Task: estimate the ML-r²SCAN+rVV10 result for Mg2TiSb3O10 [C2/m].
Answer: elastic modulus 171 GPa

Task: estimate the ML-r2SCAN result for CsBaAlMoO6 [F-43m].
Answer: elastic modulus 228 GPa